Predictions of a model fitted to DFT for materials that may not exist.

1. LaAg(SeO4)2 [No. 2]: ML-r2SCAN + spin-orbit coupling spin-splitting parameter α of the valence band 0.0000 eV Å